# Learned estimates of DFT results for materials that may not exist (not simulated directly)

- Li2MgMoC2N2O2 [Pnma, orthorhombic], (010) slab: ML-DFT (r2SCAN) ionisation energy 4.52 eV
- VMo5Sb2 [P-4m2, tetragonal]: ML-DFT (r2SCAN) plasma energy ħω_p 4.41 eV